Estimates from a network trained on simulations for real and hypothetical materials (not first-principles results):

ML-DFT-HSE06 run on Bi4Gd3NbO22Sb6 (I41/a) finished: estimated E_gap = 2.8 eV